CaYRh4 [F-43m] | ML-r²SCAN | bulk modulus: 152 GPa
(131) MgLaHfN3 surface [C2/m] | ML-r²SCAN | ionization potential: 3.35 eV
Tl2AcPu3O12 [C2/m] | ML-r2SCAN+U, without spin-orbit coupling, over all directions | mean electron effective mass: 4.3 electron masses
La4Mg16Al4ZnPt11 [I4/mmm] | ML-r²SCAN | plasma frequency: 3.28 eV
Cu4NiSn6As11 [P1] | ML-r²SCAN | resistivity at 300 K: 67 μΩ cm
Zn2Re2Ni2O11 [P2/c], interchange of one Ni atom and one O atom, charge: 0 | ML-r2SCAN+U | energy to exchange two nearby atoms: 5.97 eV
TlIn3Br4 [Cmmm] | ML-r2SCAN+rVV10 | hole mass: 0.266 m_e
Cu4Ga3Zn [Pmmm], Cu migration by the interstitial mechanism, path: the easiest | ML-r2SCAN on a learned potential's paths | migration barrier: 0.11 eV
Suzuki-type Na6MgCl8, H in an interstitial position | ML-r2SCAN with HSE06 band edges (remark: further charges may be stable) | transition level above valence band (+1/0): 3.80 eV
Ga2Si2O7 [P2_1/c], Ni replacing Ga | ML-HSE (remark: further charges may be stable) | transition level above valence band (0/-1): 1.78 eV
Ruddlesden–Popper Li2SrTa2O7 [I4/mmm], neutral O vacancy defect, O-rich limit | ML-r²SCAN | formation energy: 5.67 eV
BiNi gate electrode on amorphous Al2O3 | ML-r²SCAN (remark: a learned potential made the glass; this method failed a lab check) | effective work function: 4.34 eV
stack of two NbMoS4 monolayers | ML-r2SCAN+rVV10 (remark: this method failed a lab check) | work of separation: 0.379 J/m²
(010) C14H10CoN6O4 surface [Cc], from the bulk band edges | ML-HSE | ionization potential: 6.42 eV
SrSiN2 [P-1] | ML-GGA-PBEsol | electronic permittivity: 4.75
rhombohedral ZnGeO3(0001)/orthorhombic FeSe2(001) heterojunction | ML-r2SCAN+rVV10 with HSE06 band edges | valence offset (film less substrate): -2.32 eV